Machine-learning estimates, not calculations

Crystal, Theory, Work of separation per unit area [J m-2]
tetragonal V3B2 (110) on cubic ScAl3 (100), ML-estimated r²SCAN+rVV10, 4.15